Machine-learning estimates, not calculations

## diamond cubic Si (space group Fd-3m), Bi at a Si site next to O in place of one Si atom
ML-predicted HSE06 results
binding energy (positive if they attract) (Bi_Si(+1) + O_Si(0) → Bi_Si–O_Si(+1)): 1.49 eV

## rhombohedral LaAlO3 (space group R-3c), nearest-neighbour pair of the Y-on-Al substitution and N at a site normally held by O
estimated HSE06 results
binding energy (positive if they attract) (Fermi level at mid-gap): -0.09 eV

## monoclinic HfO2, first-neighbour pair formed by a single Ba atom replacing Hf and interstitial N
ML-estimated HSE06 results
charge-neutral pair binding energy: 3.23 eV

## ZB GaAs, Cu at a Ga site paired with substitutional Ti on the Ga sublattice
estimated HSE06 results
binding energy for Cu_Ga(-1) + Ti_Ga(+1) → Cu_Ga–Ti_Ga(0): 0.38 eV

## wurtzite GaN, interstitial Fe next to interstitial O
estimated HSE06 results
binding energy associated with Fe_i(+1) + O_i(-2) → Fe_i–O_i(-1): 1.64 eV

## β-Ga2O3, one Ti atom in place of a host Ga atom and one Sb atom in place of a host Ga atom on neighbouring sites
ML-HSE06 results
equilibrium binding energy at the host's own trapped hole's level: -0.62 eV

## cubic BAs (space group F-43m), C occupying one As site with Fe on the B sublattice as its nearest neighbour
ML-estimated HSE06 results
binding energy, neutral complex from neutral partners: 2.54 eV

## bulk 2H-WS2, nearest-neighbour configuration of Ga on the W sublattice and the Hf_W substitutional defect
ML-estimated HSE06 results
complex binding energy, Ga_W(-1) + Hf_W(0) → Ga_W–Hf_W(-1): 0.33 eV

## zinc-blende InP, B_In-Mn_i complex
ML-HSE06 results
energy lowering upon pairing, B_In(0) + Mn_i(0) → B_In–Mn_i(0): 0.32 eV

## 4H-SiC, complex of Se replacing a Si atom and a Zn_Si substitution
estimated HSE06 results
complex binding energy, Se_Si(+2) + Zn_Si(-1) → Se_Si–Zn_Si(+1): 1.18 eV

## rutile TiO2, substitutional Ca on the Ti sublattice next to the Ti vacancy
ML-HSE06 results
pair binding energy at total charge 0: 0.99 eV

## β-Si3N4, complex of a vacant nitrogen site and interstitial chromium
ML-predicted HSE06 results
Fermi-level-dependent binding energy at the conduction band's bottom: 2.43 eV

## monoclinic ZrO2, Ge on the Zr site next to Sn on the Zr site
ML-HSE06 results
binding energy for Ge_Zr(-2) + Sn_Zr(0) → Ge_Zr–Sn_Zr(-2): 0.17 eV

## sapphire (Al2O3), Cd_Al-Ga_O pair
estimated HSE06 results
Fermi-level-dependent binding energy at mid-gap: 0.58 eV

## rock-salt MgO, nearest-neighbour configuration of Lu occupying one Mg site and the Re_Mg substitutional defect
surrogate HSE06 results
binding energy associated with Lu_Mg(+1) + Re_Mg(+3) → Lu_Mg–Re_Mg(+4): -1.32 eV

## Hf0.5Zr0.5O2 in hafnia's polar orthorhombic form, with Hf and Zr in alternate (001) planes, Si atom occupying a Hf site paired with a Be interstitial
ML-estimated HSE06 results
binding energy associated with Si_Hf(0) + Be_i(+2) → Si_Hf–Be_i(+2): 1.25 eV